Properties predicted by machine learning for possibly hypothetical materials:

With ML-r2SCAN meta-GGA, we obtain for V5Mo4Zn in P4/mmm, no. 123 a universal anisotropy factor AU of 0.74.
Calculations on potassium trithiostannate (K2SnS3) in P-1, no. 2 with ML-r²SCAN+rVV10 yield a universal anisotropy factor AU of 1.75.
Calculations on Sr2Cu4ZnGe3 in P-4m2 with ML-r2SCAN meta-GGA yield a universal anisotropy factor AU of 0.46.
With ML-r2SCAN meta-GGA, we obtain for Tm3TiAlBi9 in P3m1, no. 156 a universal anisotropy factor AU of 0.65.